Machine-learning estimates, not calculations

{"compound": "4H-SiC", "system": "first-neighbour pair formed by interstitial N and the Mn_i defect", "method": "ML-HSE06", "binding energy for E_F pinned at mid-gap [eV]": 2.22}
{"compound": "monoclinic HfO2", "system": "1NN complex of substitutional F on the O site with an interstitial Na atom", "method": "ML-HSE06", "remark": "shallow levels aren't counted", "(-1/-2) level measured from the valence band maximum [eV]": 5.63}